# Machine-learning estimates for known or invented materials

C15 LuIr2 (111) grown on hexagonal Na3P (0001) by ML-r²SCAN+rVV10 => shortest distance across 2.4 Å
F-43m AlSb(110) on P63/mmc InGaO3(0001) by ML-r²SCAN+rVV10 => shortest distance across 1.7 Å
cubic GaAs (111)B grown on cubic GaP (111)B by ML-r²SCAN+rVV10 => shortest distance across 2.3 Å
cubic LaPd3 (100) grown on cubic TiC (100) by ML-r²SCAN+rVV10 => shortest distance across 2.1 Å